# A fitted model's guesses (not calculations)

According to ML-DFT-r2SCAN, YSeF in P21/m has a heat of formation of -3.2 eV atom⁻¹.

According to ML-DFT-r2SCAN, monoclinic Ho4Ga2AlSi2 in C2 has a heat of formation of -0.7 eV atom⁻¹.

At the ML-r2SCAN+U level, GdZrTl4NiO7 in P-1 shows a heat of formation of -2.0 eV atom⁻¹.

At the ML-r2SCAN+rVV10 level, orthorhombic SrSnGePN5 in P212121 shows a heat of formation of -0.6 eV atom⁻¹.

According to ML-r2SCAN0, Mg8WO4(SeO4)7 in Cm has a heat of formation of -1.7 eV atom⁻¹.

According to ML-DFT-r2SCAN, orthorhombic MnAu6Zn in Cmce has a heat of formation of -0.2 eV atom⁻¹.

At the ML-DFT-r2SCAN level, Si33C31 in Pm shows a heat of formation of -0.2 eV atom⁻¹.

At the ML-r2SCAN+rVV10 level, monoclinic SrSnS2 in Cm shows a heat of formation of -1.5 eV atom⁻¹.

At the ML-DFT-r2SCAN level, orthorhombic LaMn2SiC in Cmcm shows a heat of formation of -0.4 eV atom⁻¹.

According to ML-DFT-r2SCAN, tetragonal Sr6Mg4InFe31 in P4/mmm has a heat of formation of 0.2 eV atom⁻¹.

According to ML-r2SCAN+rVV10, orthorhombic C6H6MnO6S in Cmc21 has a heat of formation of -0.8 eV atom⁻¹.

At the ML-r2SCAN+rVV10 level, triclinic Fe3Sn2H30S40 in P-1 shows a heat of formation of -0.2 eV atom⁻¹.